# ML estimates for known or invented materials (not first-principles results)

Task: estimate the ML-r2SCAN with HSE06 band edges result for PdSi on c-BN(110) (remark: this method failed a lab check).
Answer: Schottky barrier height for electrons 2.60 eV

Q: What does ML-r2SCAN with HSE06 band edges give for the CaGe2/InGaP2(001) metal-semiconductor junction (remark: this method failed a lab check)?
A: The Schottky barrier height for electrons is 0.56 eV.

Q: What does ML-r2SCAN with HSE06 band edges give for the Be/β-Ga2O3(100) metal-semiconductor junction (remark: this method failed a lab check)?
A: The Schottky barrier height for electrons is -0.15 eV.

Q: What does ML-r2SCAN with HSE06 band edges give for the AuPb2/Ge(110) metal-semiconductor junction (remark: this method failed a lab check)?
A: The Schottky barrier height for electrons is 0.68 eV.

Task: estimate the ML-r2SCAN with HSE06 band edges result for TaNi2Ga on GaN(0001) (remark: this method failed a lab check).
Answer: Schottky barrier height for electrons 0.67 eV

Task: estimate the ML-r2SCAN with HSE06 band edges result for the MgPd/α-Ga2O3(11-20) metal-semiconductor junction (remark: this method failed a lab check).
Answer: Schottky barrier height for electrons 0.49 eV

Q: What does ML-r2SCAN with HSE06 band edges give for the Cr3Si/4H-SiC(000-1) metal-semiconductor junction (remark: this method failed a lab check)?
A: The Schottky barrier height for electrons is 1.34 eV.

Q: What does ML-r2SCAN with HSE06 band edges give for the VIr3/3C-SiC(100) metal-semiconductor junction (remark: this method failed a lab check)?
A: The Schottky barrier height for electrons is 0.76 eV.